Estimates, from a fitted model

For each compound: ML-estimated work function [eV]; ML-estimated Debye temperature [K]; ML-estimated highest phonon frequency [cm⁻¹]
AgBa2ScSe6, 4.61 200 280
MnSi2 (manganese disilicide), 4.57 730 480
P2Rb3S12SbYb2, 4.66 190 570
Al3Te4, 4.69 200 390
Cr1.87Al0.13O3, 5.07 710 700
Ag0.65Ge0.35, 4.38 220 190
LaPd2, 3.03 220 200
ErSi1.002Pd0.668, 3.53 330 360
As2Se6Sn, 5.19 170 270
BaMn, 2.42 140 190
NaNiP, 2.26 350 390
Pt0.94Sn1.06N2, 4.88 360 670
Bi1.75Sb0.25Te1.5Se1.5, 5.24 170 170
La0.36Sr0.64B6, 2.56 840 1200
P0.99Te0.01, 4.44 310 500
Pt2B, 5.42 250 590
Ce0.6Ho0.4, 2.83 140 160
B6La0.37Sr0.63, 2.56 840 1100
GdSn0.65Ge1.35, 4.04 250 220
Os2P12W (space group Pbcn), 5.13 550 550
NbPb, 4.13 230 210
Gd8Si11, 3.71 360 380
Ti0.85Mo0.15C0.96, 4.20 880 710
In5Se8, 4.97 180 240